# Approximate values from a learned model

crystal	theory	remark	result
amorphous Al44Si34La22 oxynitride with 35% N	ML-r²SCAN	a learned potential made the glass	predicted gap with tail states 3.1 eV
amorphous Ti44Si31Mg25 oxynitride with 29% N	ML-HSE06	a learned potential made the glass	predicted gap with tail states 3.2 eV
amorphous silicon aluminum oxynitride (Si0.93Al0.07O1.241N0.483)	ML-HSE06	a learned potential made the glass	predicted gap with tail states 4.9 eV
a-S0.66Se0.2As0.08Ge0.06	ML-HSE06	a learned potential made the glass	predicted gap without tail states 2.8 eV
amorphous silicon lanthanum oxynitride (Si0.83La0.17O1.465N0.3)	ML-r²SCAN	a learned potential made the glass	predicted gap with tail states 3.6 eV
amorphous Ta47Si45Y8 oxynitride with 36% N	ML-r²SCAN	a learned potential made the glass	predicted gap with tail states 2.5 eV
amorphous Si51Ta49 oxynitride with 30% N	ML-HSE06	a learned potential made the glass	predicted gap with tail states 3.3 eV
a-S0.61Ge0.3Si0.09	ML-HSE06	a learned potential made the glass	predicted gap without tail states 2.8 eV
a-Si0.61Al0.32Mg0.07Ox	ML-r²SCAN	a learned potential made the glass	predicted gap with tail states 4.6 eV
amorphous germanium titanium oxynitride (Ge0.79Ti0.21O1.607N0.262)	ML-HSE06	a learned potential made the glass	predicted gap with tail states 3.7 eV
a-Se0.56As0.37Te0.07	ML-r2SCAN+D3	a learned potential made the glass	predicted gap without tail states 1.6 eV
a-Te0.39Ge0.37S0.24	ML-r2SCAN+D3	a learned potential made the glass	predicted gap without tail states 1.1 eV
a-Se0.72As0.22Ge0.06	ML-r2SCAN+D3	a learned potential made the glass	predicted gap without tail states 1.7 eV
a-Se0.58Sb0.24Ge0.09S0.09	ML-r2SCAN+D3	a learned potential made the glass	predicted gap without tail states 1.5 eV
a-Si0.43La0.38Al0.19Ox	ML-HSE06	a learned potential made the glass	predicted gap with tail states 5.7 eV
amorphous tellurium lanthanum oxynitride (Te0.69La0.31O1.274N0.381)	ML-r²SCAN	a learned potential made the glass	predicted gap with tail states 2.2 eV
a-S0.63As0.17Si0.11Ge0.05Se0.04	ML-HSE06	a learned potential made the glass	predicted gap without tail states 3.0 eV
amorphous silicon aluminum oxynitride (Si0.91Al0.09O1.28N0.45)	ML-HSE06	a learned potential made the glass	predicted gap with tail states 4.9 eV
a-Te0.81As0.12Zr0.07	ML-r2SCAN+D3	a learned potential made the glass	predicted gap without tail states 0.9 eV
a-Te0.62Se0.38	ML-HSE06	a learned potential made the glass	predicted gap without tail states 1.3 eV
a-Mg0.72Ti0.23Ge0.05Ox	ML-HSE06	a learned potential made the glass	predicted gap with tail states 4.5 eV
a-Si0.64Y0.22Sr0.14Ox	ML-r²SCAN	a learned potential made the glass	predicted gap with tail states 4.6 eV
amorphous As55Al45 oxynitride with 33% N	ML-r²SCAN	a learned potential made the glass	predicted gap with tail states 2.7 eV
a-Si0.95Sc0.05Ox	ML-r²SCAN	a learned potential made the glass	predicted gap with tail states 5.1 eV